These calculated values have been blurred a little, so none is exact.

Applied to gallium-vacancy-assisted migration of gallium-site indium in GaP (gallium phosphide) (charge state -3) (remark: The r2SCAN search in 216 sites also met a path whose top is at only about 2.1 eV), approximate HSE06 hybrid DFT gives the energy barrier for three-dimensional migration as 2.43 eV.
For the migration barrier E$_m$ in the [0 0 1] direction of Ti$_{\mathrm{i}}$ migration in polar orthorhombic hafnium oxide (charge state +4), approximate HSE06 hybrid DFT yields about 2.37 eV.
The approximate HSE06+SOC valence band lineup (ZnTe measured from Hg$_{0.25}$Mg$_{0.75}$Se) for the ZnTe–Mg$_{0.75}$Hg$_{0.25}$Se heterointerface, pseudomorphic on ZnTe(001) is about 1.07 eV.
This section concerns the K impurity in Ni at T = 750 K, whose grain boundary segregation free energy in approximate r2SCAN meta-GGA is about -1.90 eV.
In this work, the valence band lineup (GaAs measured from Ge) for the GaAs/Ge(001) heterointerface at the approximate HSE06 hybrid DFT level is -0.91 eV.
Going by approximate r2SCAN meta-GGA, the upper bound on the 3D migration barrier for beryllium-vacancy-assisted migration of beryllium-site titanium in wurtzite beryllium oxide (charge state 0) should be 2.65 eV.
In the case of a substitutional antimony impurity adjacent to a substitutional antimony impurity (Sb$_{\mathrm{Si}}$–Sb$_{\mathrm{Si}}$) in Si (silicon), the E$_c$ − ε(2+/+) from approximate HSE06 hybrid DFT is about 0.29 eV.
Within the approximate r²SCAN+rVV10 with HSE06 band edges approximation, the valence band lineup (MoS$_2$ measured from WTeS) for WTeS/MoS$_2$ bilayer (remark: this method failed a lab check: barrier for holes) takes the value -0.25 eV.
In the approximate r2SCAN meta-GGA description of Ge$_{\mathrm{i}}$ migration in tetragonal strontium titanate (charge state +4), the energy barrier for three-dimensional migration is 0.8 eV.
In the case of Pb substituting for Ge or Si at the Si/Si$_{0.75}$Ge$_{0.25}$(001) interface (1.66 × 10¹⁴ atoms per square centimeter) (remark: the alloy is an ordered stand-in), the energy with respect to the main interfacial site when replacing silicon in the first atomic layer of Si$_{0.75}$Ge$_{0.25}$ from approximate r2SCAN meta-GGA is about 0.01 eV.
For aluminum on the gallium site adjacent to aluminum on the zinc site (Al$_{\mathrm{Ga}}$–Al$_{\mathrm{Zn}}$) in InGaZnO$_4$ (IGZO) (P2/m, atomically ordered alloy), approximate HSE06 hybrid DFT gives the pairing energy for E$_F$ at the CBM (positive means attraction) as about 0.49 eV.
For calcium on the gallium site adjacent to chlorine on the oxygen site (Ca$_{\mathrm{Ga}}$–Cl$_{\mathrm{O}}$) in β-gallium oxide, the E(d = 3.65 Å) − E(nearest pair) for q = 0 (lowest found) expected from approximate r2SCAN meta-GGA is 0.1 eV.
Within approximate HSE06 hybrid DFT, the ε(0/-) − E$_v$ for calcium on the lanthanum site adjacent to an oxygen vacancy defect (Ca$_{\mathrm{La}}$–Vac$_{\mathrm{O}}$) in rhombohedral perovskite lanthanum aluminate comes to about 4.25 eV.
We report the approximate r²SCAN+rVV10 with HSE06 band edges valence band lineup (SiH measured from BiOCl) for BiOCl/SiH bilayer (remark: this method failed a lab check: barrier for holes) as 3.11 eV.
